{"formula": "calcium copper oxide CaCuO2", "sg": "R-3m", "xc": "ML-r²SCAN+U", "remark": "without LO-TO splitting", "maximum zone-center phonon frequency (no LO-TO splitting) [cm^-1]": 600}
{"formula": "SrZnCr2O8", "sg": "P-3m1", "xc": "ML-DFT-r2SCAN", "remark": "without LO-TO splitting", "maximum zone-center phonon frequency (no LO-TO splitting) [cm^-1]": 997}
{"formula": "BaSrCr2O8", "sg": "I-4m2", "xc": "ML-DFT-r2SCAN", "remark": "without LO-TO splitting", "maximum zone-center phonon frequency (no LO-TO splitting) [cm^-1]": 959}
{"formula": "lead yttrium fluoride Pb3Y4F18", "sg": "I-43m", "xc": "ML-r²SCAN+rVV10", "remark": "without LO-TO splitting", "maximum zone-center phonon frequency (no LO-TO splitting) [cm^-1]": 469}
{"formula": "Li2HfMg16ZnSe4S16", "sg": "P-1", "xc": "ML-r²SCAN+rVV10", "remark": "without LO-TO splitting", "maximum zone-center phonon frequency (no LO-TO splitting) [cm^-1]": 399}
{"formula": "Na2PdS2O8", "sg": "P-1", "xc": "ML-DFT-r2SCAN", "remark": "without LO-TO splitting", "maximum zone-center phonon frequency (no LO-TO splitting) [cm^-1]": 1263}
{"formula": "SrAl2As2", "sg": "P63/mmc", "xc": "ML-r²SCAN+rVV10", "remark": "without LO-TO splitting", "maximum zone-center phonon frequency (no LO-TO splitting) [cm^-1]": 385}
{"formula": "Cr2GeO4", "sg": "Fddd", "xc": "ML-r²SCAN+U", "remark": "without LO-TO splitting", "maximum zone-center phonon frequency (no LO-TO splitting) [cm^-1]": 788}
{"formula": "La2Tl6Te3S3", "sg": "R-3", "xc": "ML-r²SCAN+rVV10", "remark": "without LO-TO splitting", "maximum zone-center phonon frequency (no LO-TO splitting) [cm^-1]": 227}
{"formula": "Zn5Te4Se", "sg": "I-4", "xc": "ML-DFT-r2SCAN", "remark": "without LO-TO splitting", "maximum zone-center phonon frequency (no LO-TO splitting) [cm^-1]": 203}
{"formula": "gadolinium titanium oxide Gd2TiO5", "sg": "P2_1/c", "xc": "ML-DFT-r2SCAN", "remark": "without LO-TO splitting", "maximum zone-center phonon frequency (no LO-TO splitting) [cm^-1]": 855}
{"formula": "Mg6Ti2SiO12", "sg": "C2/c", "xc": "ML-DFT-HSE06", "remark": "without LO-TO splitting", "maximum zone-center phonon frequency (no LO-TO splitting) [cm^-1]": 868}
{"formula": "actinium praseodymium niobium oxide AcPr2Nb3O12", "sg": "C2/m", "xc": "ML-DFT-r2SCAN", "remark": "without LO-TO splitting", "maximum zone-center phonon frequency (no LO-TO splitting) [cm^-1]": 845}
{"formula": "DySbTe3", "sg": "P2_1/m", "xc": "ML-r²SCAN+rVV10", "remark": "without LO-TO splitting", "maximum zone-center phonon frequency (no LO-TO splitting) [cm^-1]": 170}
{"formula": "lutetium titanium oxide Lu3TiO6", "sg": "Ia-3", "xc": "ML-DFT-r2SCAN", "remark": "without LO-TO splitting", "maximum zone-center phonon frequency (no LO-TO splitting) [cm^-1]": 624}
{"formula": "Sn3GaAsS6", "sg": "P1", "xc": "ML-r²SCAN+rVV10", "remark": "without LO-TO splitting", "maximum zone-center phonon frequency (no LO-TO splitting) [cm^-1]": 363}
{"formula": "La4Au4O12H", "sg": "Cmcm", "xc": "ML-DFT-r2SCAN", "remark": "without LO-TO splitting", "maximum zone-center phonon frequency (no LO-TO splitting) [cm^-1]": 2209}
{"formula": "LuCuGeS4", "sg": "Imma", "xc": "ML-DFT-r2SCAN", "remark": "without LO-TO splitting", "maximum zone-center phonon frequency (no LO-TO splitting) [cm^-1]": 367}
{"formula": "CoN2H6F2", "sg": "C2/m", "xc": "ML-r²SCAN+U+rVV10", "remark": "without LO-TO splitting", "maximum zone-center phonon frequency (no LO-TO splitting) [cm^-1]": 3632}
{"formula": "C8H9F8N4NiSb", "sg": "P4/nmm", "xc": "ML-r²SCAN+rVV10", "remark": "without LO-TO splitting", "maximum zone-center phonon frequency (no LO-TO splitting) [cm^-1]": 3423}
{"formula": "MoP2", "sg": "Cmc21", "xc": "ML-DFT-r2SCAN", "remark": "without LO-TO splitting", "maximum zone-center phonon frequency (no LO-TO splitting) [cm^-1]": 503}
{"formula": "YTe (yttrium monotelluride)", "sg": "Fm-3m", "xc": "ML-DFT-r2SCAN", "remark": "without LO-TO splitting", "maximum zone-center phonon frequency (no LO-TO splitting) [cm^-1]": 156}
{"formula": "NaLaC2O6", "sg": "Pmc2_1", "xc": "ML-DFT-r2SCAN", "remark": "without LO-TO splitting", "maximum zone-center phonon frequency (no LO-TO splitting) [cm^-1]": 1554}
{"formula": "CaGeSe2", "sg": "P2_1/m", "xc": "ML-r²SCAN+rVV10", "remark": "without LO-TO splitting", "maximum zone-center phonon frequency (no LO-TO splitting) [cm^-1]": 239}